a-Ba₀.₆₈Zr₀.₁₈Ti₀.₁₄O₁.₃₂ by ML-r²SCAN+rVV10 (remark: a learned potential made the glass) → tensile modulus 50 GPa
a-K₀.₅₁Si₀.₂₉Sc₀.₂O₁.₁₃ by ML-r²SCAN+rVV10 (remark: a learned potential made the glass) → tensile modulus 43 GPa
amorphous silicon calcium oxynitride (Ca/(Si+Ca) = 0.25, N/(N+O) = 0.16) by ML-r²SCAN+rVV10 (remark: a learned potential made the glass) → tensile modulus 85 GPa
amorphous hafnium titanium oxynitride (Ti/(Hf+Ti) = 0.09, N/(N+O) = 0.7) by ML-r²SCAN+rVV10 (remark: a learned potential made the glass) → tensile modulus 170 GPa
amorphous Zr68Si22Bi10 oxide by ML-r²SCAN+rVV10 (remark: a learned potential made the glass) → tensile modulus 109 GPa
amorphous Y52Si26Ga22 oxide by ML-r²SCAN+rVV10 (remark: a learned potential made the glass) → tensile modulus 101 GPa
W₀.₈₄P₀.₁₂Si₀.₀₄ amorphous alloy by ML-r²SCAN (remark: a learned potential made the glass; the modulus is about 15% above a fully relaxed glass's) → tensile modulus 227 GPa
a-P₀.₅₃N₀.₄₇ (ρ = 2.982 g/cm³) by ML-r²SCAN+rVV10 (remark: a learned potential made the glass) → tensile modulus 245 GPa
amorphous Sn51Pb25W15In9 oxide by ML-r²SCAN+rVV10 (remark: a learned potential made the glass) → tensile modulus 69 GPa
amorphous aluminum strontium oxynitride (Sr/(Al+Sr) = 0.12, N/(N+O) = 0.43) by ML-r²SCAN+rVV10 (remark: a learned potential made the glass) → tensile modulus 161 GPa
a-Zn₀.₃₇Si₀.₃₇Ge₀.₁₅W₀.₁₁O₁.₇₄ by ML-r²SCAN+rVV10 (remark: a learned potential made the glass) → tensile modulus 62 GPa
a-Se₀.₆₇As₀.₂₇Ge₀.₀₆ by ML-r²SCAN+rVV10 (remark: a learned potential made the glass) → tensile modulus 14 GPa
amorphous Si16P13Ti36Se35 by ML-r²SCAN+rVV10 (remark: a learned potential made the glass) → tensile modulus 68 GPa
As47Se17S36 glass (at.%) by ML-r²SCAN+rVV10 (remark: a learned potential made the glass) → tensile modulus 15 GPa
amorphous Si52P31Zr17 oxide by ML-r²SCAN+rVV10 (remark: a learned potential made the glass) → tensile modulus 63 GPa
a-Se₀.₅₉Sb₀.₂₅Nb₀.₁₆ by ML-r²SCAN+rVV10 (remark: a learned potential made the glass) → tensile modulus 25 GPa